Estimated by a model fitted to DFT

When the cubic NaBr(110)/orthorhombic GeSe(100) interface is calculated with ML-predicted r2SCAN+rVV10, the work of separation is 0.24 J/m². We ran ML-predicted r2SCAN+rVV10 on the hexagonal Mg(10-11)/tetragonal WSi2(001) interface and found that its work of separation is 2.13 J/m².